Estimates from a network trained on simulations for known or invented materials (not calculations):

Within ML-HSE06 hybrid DFT, a Cl-site vacancy in TcH3C2O2Cl2 [P-1] (remark: further charges may be stable) is found to have an acceptor ionization energy (-/0) of 2.64 eV. Within ML-r²SCAN with HSE06 band edges, Sn on In's site in In2CuAuSe2S2 [C2/m] (remark: further charges may be stable) is found to have an acceptor ionization energy (-/0) of 1.02 eV. Within ML-HSE06 hybrid DFT, Zr on Lu's site in TlLuTe2 [R-3m] (remark: further charges may be stable) is found to have an acceptor ionization energy (-/0) of 0.73 eV. Within ML-r²SCAN with HSE06 band edges, C substituting for O in Ra3(PO4)2 [R-3m] (remark: further charges may be stable) is found to have an acceptor ionization energy (-/0) of 4.13 eV. Within ML-r²SCAN with HSE06 band edges, P substituting for S in CdS (cadmium sulfide) [F-43m] (remark: further charges may be stable) is found to have an acceptor ionization energy (-/0) of 0.98 eV. Sn substituting for In in CuInTe2 (copper indium telluride) [I-42d] was studied in ML-r²SCAN+rVV10 with HSE06 band edges (remark: further charges may be stable), where its acceptor ionization energy (-/0) equals 0.90 eV. A Sb-site vacancy in BiSb3S6 [R3m] was studied in ML-HSE06 hybrid DFT (remark: further charges may be stable), where its acceptor ionization energy (-/0) equals 0.08 eV. A S-site vacancy in Y2BiInS6 (yttrium bismuth indium sulfide) [Ibca] was studied in ML-r²SCAN+rVV10 with HSE06 band edges (remark: further charges may be stable), where its acceptor ionization energy (-/0) equals 2.09 eV. Within ML-HSE06 hybrid DFT, a Cu-site vacancy in stannite-type CuZn2InSe4 (remark: further charges may be stable) is found to have an acceptor ionization energy (-/0) of 0.04 eV. Ge substituting for N in GaAl3N4 (gallium aluminum nitride) [Pmn21] was studied in ML-HSE06 hybrid DFT (remark: further charges may be stable), where its acceptor ionization energy (-/0) equals 2.88 eV. C substituting for As in SiAs2 [Pbam] was studied in ML-HSE06 hybrid DFT (remark: further charges may be stable), where its acceptor ionization energy (-/0) equals 0.35 eV. Within ML-DD-RSH-CAM, V on B's site in BPO4 [I-4] (remark: further charges may be stable) is found to have an acceptor ionization energy (-/0) of 7.48 eV. Substitutional O in P [Cmce] was studied in ML-r²SCAN+rVV10 with HSE06 band edges (remark: further charges may be stable), where its acceptor ionization energy (-/0) equals 0.05 eV. Within ML-r²SCAN with HSE06 band edges, Li substituting for Be in Ag2BeSiSe4 [I-4] (remark: further charges may be stable) is found to have an acceptor ionization energy (-/0) of 0.15 eV. N on O's site in RbY3O5 [Pnma] was studied in ML-r²SCAN with HSE06 band edges (remark: further charges may be stable), where its acceptor ionization energy (-/0) equals 2.13 eV. Fe on In's site in LiInTeSe [Cc] was studied in ML-r²SCAN+rVV10 with HSE06 band edges (remark: further charges may be stable), where its acceptor ionization energy (-/0) equals 1.35 eV.